These calculated values have been blurred a little, so none is exact.

The value we adopt for the approximate HSE06+SOC VBO (InP₀.₆₈₇₅Sb₀.₃₁₂₅ − GaSb) of InP₀.₆₈₇₅Sb₀.₃₁₂₅/GaSb, coherently strained to (001)-oriented GaSb is about -0.48 eV.
With the approximate HSE06+SOC functional, the VBO (Hg₀.₀₆₂₅Mg₀.₉₃₇₅S − Zn₀.₂₅Mg₀.₇₅S) for Hg₀.₀₆₂₅Mg₀.₉₃₇₅S/Zn₀.₂₅Mg₀.₇₅S, coherently strained to (110)-oriented ZnSe works out to -0.11 eV.
We consider Cd₀.₇₅Mg₀.₂₅Te/Cd₀.₂₅Mg₀.₇₅Te, coherently strained to (001)-oriented Hg₀.₃₁₂₅Cd₀.₆₈₇₅Te, for which the approximate HSE06+SOC VBO (Cd₀.₇₅Mg₀.₂₅Te − Cd₀.₂₅Mg₀.₇₅Te) is 0.37 eV.
Entry for In₀.₀₆₂₅Al₀.₈₁₂₅Ga₀.₁₂₅As/InP, coherently strained to (001)-oriented InP: approximate HSE06+SOC VBO (In₀.₀₆₂₅Al₀.₈₁₂₅Ga₀.₁₂₅As − InP) = about 0.17 eV.
According to approximate HSE06+SOC, the VBO (Cd₀.₀₆₂₅Mg₀.₉₃₇₅Te − Cd₀.₁₈₇₅Mg₀.₈₁₂₅Se₀.₁₈₇₅Te₀.₈₁₂₅) for Cd₀.₀₆₂₅Mg₀.₉₃₇₅Te/Cd₀.₁₈₇₅Mg₀.₈₁₂₅Se₀.₁₈₇₅Te₀.₈₁₂₅, coherently strained to (001)-oriented Cd₀.₀₆₂₅Mg₀.₉₃₇₅Te equals -0.01 eV.
The table lists the approximate dielectric-dependent hybrid+SOC VBO (PbHf₀.₇₅Ge₀.₂₅O₃ − PbHfO₃) for PbHf0.75Ge0.25O3/PbHfO3 on PbHfO3(001) as about -0.11 eV.
We report the approximate HSE06+SOC VBO (GaAs₀.₇₅Sb₀.₂₅ − Al₀.₁₂₅Ga₀.₈₇₅As) for GaAs₀.₇₅Sb₀.₂₅/Al₀.₁₂₅Ga₀.₈₇₅As, coherently strained to (001)-oriented GaAs as 0.48 eV.
We consider In₀.₇₅Al₀.₂₅As₀.₁₂₅P₀.₈₇₅/AlAs, coherently strained to (001)-oriented GaAs, for which the approximate HSE06+SOC VBO (In₀.₇₅Al₀.₂₅As₀.₁₂₅P₀.₈₇₅ − AlAs) is 0.27 eV.
We consider AgTaO3/LaGaO3 on LaGaO3(001), for which the approximate dielectric-dependent hybrid+SOC VBO (AgTaO₃ − LaGaO₃) is about 0.64 eV.
Our approximate HSE06+SOC estimate of the VBO (Al₀.₁₂₅Ga₀.₈₇₅N − In₀.₃₁₂₅Al₀.₅₆₂₅Ga₀.₁₂₅N) for Al₀.₁₂₅Ga₀.₈₇₅N/In₀.₃₁₂₅Al₀.₅₆₂₅Ga₀.₁₂₅N, coherently strained to (0001)-oriented ZnO (remark: this method failed a lab check: barrier for holes) is about -0.2 eV.
The approximate HSE06+SOC functional places the VBO (In₀.₂₅Al₀.₀₆₂₅Ga₀.₆₈₇₅As − AlAs₀.₁₂₅P₀.₈₇₅) for In₀.₂₅Al₀.₀₆₂₅Ga₀.₆₈₇₅As/AlAs₀.₁₂₅P₀.₈₇₅, coherently strained to (001)-oriented GaAs at about 0.97 eV.
Here the VBO (GaAs₀.₄₃₇₅Sb₀.₅₆₂₅ − Zn₀.₆₂₅Cd₀.₃₇₅Se) for GaAs₀.₄₃₇₅Sb₀.₅₆₂₅/Zn₀.₆₂₅Cd₀.₃₇₅Se, coherently strained to (110)-oriented InP is given by approximate HSE06+SOC as 1.3 eV.
The table lists the approximate HSE06+SOC VBO (In₀.₁₈₇₅Ga₀.₈₁₂₅As₀.₃₁₂₅P₀.₆₈₇₅ − Al₀.₆₂₅Ga₀.₃₇₅As₀.₂₅P₀.₇₅) for In0.1875Ga0.8125As0.3125P0.6875/Al0.625Ga0.375As0.25P0.75 on GaAs(001) as about 0.38 eV.
